Provenance: each value below was estimated by a machine-learned model emulating the named method, and none was calculated or measured. Some random noise has been added.

If surrogate HSE06 is used for the Ca-on-Ge substitution in the first coordination shell of the Cr_i defect in SiGe, the resulting association energy (energy released on pairing, with all species neutral) is 2.1 eV.
Applied to interstitial Li as a nearest neighbour of La substituting for Si in SiGe, ordered as zinc blende (the real alloy is random), surrogate HSE06 gives the binding energy (separated minus paired, all defects neutral) as 2.04 eV.
In surrogate HSE06, the neutral-pair binding energy (positive when the pair is more stable than its separate neutral parts) associated with substitutional Nb paired with S substituting for Ge at nearest-neighbour distance in germanium is 1.7 eV.
Using surrogate HSE06, we find that the pairing energy (isolated neutral defects minus neutral pair, positive if bound) for the O_Ge substitutional defect next to the As-on-Ge substitution in SiGe, ordered as zinc blende (the real alloy is random) is 0.6 eV.
Method: surrogate HSE06; property: capture energy (drop in energy on adding one neutral interstitial to the neutral cluster); structure: interstitial F trapped by the dopant-decorated vacancy ZnV in Si; value: about 3.16 eV.
Our surrogate HSE06 estimate of the attachment energy (one extra neutral interstitial joining a neutral cluster, positive if bound) for the vacancy-centred AlV cluster in germanium with a single Ti interstitial attached is about 2.5 eV.
If you need the capture energy (drop in energy on adding one neutral interstitial to the neutral cluster) for one Na atom in an interstitial position held at the vacancy-dopant cluster Al4V in germanium, surrogate HSE06 gives 0.4 eV.
Within the surrogate HSE06 approximation, the pair binding energy for the nearest-neighbour configuration of the Co_Ge substitutional defect and a single Sn atom replacing Si in SiGe (F-43m) (remark: all defects neutral) takes the value -0.05 eV.
